Machine-learning estimates for materials that may not exist:

| Crystal | Space group | Functional | Vacuum work function [eV] |
|---|---|---|---|
| (010) BiTeS4 surface | P2/m, #10 | ML-LDA | 5.5 |
| (10-12) Ni3Sn-type GdAl3 surface | - | ML-r2SCAN | 3.8 |